However they are worded, all statements below give machine-learned estimates of the named method's results, not calculations or measurements. Some random noise has been added.

The ML-predicted r2SCAN+rVV10 value of the separation energy per unit area (after relaxation, impurity kept on the side that minimizes the energy) for Nb(110)/Ta-ended tungsten carbide-type TaN(0001) with 7.2 Cl atoms per square nanometre between film and substrate (remark: this method has passed no lab check, and failed one on pairs that react) is 0.50 J/m².
The ML-predicted r2SCAN number for the relaxed film-substrate work of separation of Rh(111) bonded to cubic perovskite-type KTaO3(110) with O impurities at 1.2e15 cm⁻² in between (remark: not checked against measurements) is 0.2 J/m2.
As for the In(101)/C54-type TiSi2(010) boundary decorated with 8.6 atoms/nm² of B (remark: this method has passed no lab check, and failed one on pairs that react), the relaxed work of separation (impurity left on the energetically preferred surface) with ML-predicted r2SCAN+rVV10 comes out at about 0.9 J/m2.
The predicted relaxed separation energy per unit area for a layer of TiN(001) on a substrate of MnP-type PtSi(111) with an amount of H equivalent to 0.57 ML sandwiched between them (remark: not checked against measurements), using ML-predicted r2SCAN, is about 0.08 J/m².
The relaxed work of separation (cost per unit area of detaching the film, with the impurity on the more favourable face) for the TiN(001)/fluorite-type NiSi2(110) boundary decorated with 1.2e15 B atoms per square centimetre (remark: this method has passed no lab check, and failed one on pairs that react), according to ML-predicted r2SCAN+rVV10, is 1.8 J/m².
With exchange and correlation described by ML-predicted r2SCAN+rVV10, the work of separation (relaxed, with the impurity staying on whichever surface gives the lower energy) for an interface holding 1/4 ML of H between Os(0001) and tetragonal zirconia-type ZrO2(101) (remark: this method failed a lab check: a work of adhesion's change between two substrates) is about 1.5 J/m2.
The ML-predicted r2SCAN+rVV10 prediction for the impurity-modified work of separation of the Ni(001)/MgO(001) (rock salt structure) stack with 1/2 ML of N between the layers (remark: this method failed a lab check: a work of adhesion's change between two substrates) is about 0.7 J/m².
Modelling the Zn(0001)/Ta2C(01-12) (anti-CdI2 structure) interface after the addition of 2.2 N atoms per square nanometre (remark: this method has passed no lab check, and failed one on pairs that react) with ML-predicted r2SCAN+rVV10, one finds that the relaxed interfacial work of separation is 2.42 J/m².
The ML-predicted r2SCAN relaxed work of separation (cost per unit area of detaching the film, with the impurity on the more favourable face) for an interface holding 12.2 atoms/nm² of B between Cr(110) and rock salt-type TaN(110) (remark: not checked against measurements) is 4.01 J/m2.
The ML-predicted r2SCAN functional places the relaxed work of separation (cost per unit area of detaching the film, with the impurity on the more favourable face) for lithium niobate-type LiNbO3(11-20) coated with Pt(001), with 0.18 ML of N at the boundary (remark: not checked against measurements) at 0.45 J/m2.
The entry for an interface holding Cl impurities at 9.9e14 cm⁻² between Au(001) and rock salt-type NaCl(110) (remark: this method failed a lab check: a work of adhesion's change between two substrates) records the ML-predicted r2SCAN+rVV10 relaxed separation work (lower of the values for leaving the impurity on the film or on the substrate) as 0.4 J/m².
Based on ML-predicted r2SCAN, the relaxed separation work for a film of Au(111) on B-ended CuAl2-type W2B(001) with a sheet density of 7.6e14 Al atoms per cm² at the interface (remark: not checked against measurements) is estimated at about 2.1 J/m2.
For the Ag(001)/Si-ended A15-type V3Si(111) interface with 12.4 atoms/nm² of C (remark: not checked against measurements), the impurity-modified work of separation at the ML-predicted r2SCAN level of theory is 1.2 J/m2.
This section concerns the Nb(110)/Ta2C(01-11) (anti-CdI2 structure) stack with S at a dose of 3.4e14 cm^-2 between the layers (remark: this method has passed no lab check, and failed one on pairs that react), whose impurity-modified work of separation in ML-predicted r2SCAN+rVV10 is 2.1 J/m².
In the ML-predicted r2SCAN description of Ru(0001) on RuO2(110) (rutile structure) with N at 3.4 atoms per nm² between them (remark: not checked against measurements), the work of adhesion (energy per area to part the interface into relaxed surfaces, leaving the impurity where the energy is lower) is 1.0 J/m².
Based on ML-predicted r2SCAN+rVV10, the relaxed separation energy per unit area for the Pd(111)-on-MoC(10-10) (tungsten carbide structure) interface carrying 7.3e14 N atoms per square centimetre (remark: this method has passed no lab check, and failed one on pairs that react) is estimated at 3.0 J/m2.
Applied to a film of Sb(0001) on MnP-type NiGe(011) with Mg at a coverage of 1.89 ML at the interface (remark: this method has passed no lab check, and failed one on pairs that react), ML-predicted r2SCAN+rVV10 gives the relaxed interfacial work of separation as about 1.3 J/m².
